75.4Ta2O5–24.6BaO glass (mol%) by ML-r2SCAN meta-GGA (remark: a learned potential made the glass) => static dielectric constant ε0 18.3
BaCaV4N8 in P-31m, at 300 K by ML-r2SCAN meta-GGA => isotopically pure κph 6.6 W/(m·K)
In0.6875Ga0.3125As0.5Sb0.5/In0.25Al0.1875Ga0.5625As0.25Sb0.75 heterostructure, pseudomorphic on Al0.625Ga0.375Sb(001) by ML-HSE06 + spin-orbit coupling (remark: this method failed a lab check) => hole barrier from In0.6875Ga0.3125As0.5Sb0.5 into In0.25Al0.1875Ga0.5625As0.25Sb0.75 -0.06 eV
75.1SiO2–10.5Al2O3–14.4ZnO glass (mol%) by ML-r2SCAN+rVV10 (remark: a learned potential made the glass) => ΔEf -2.86 eV/atom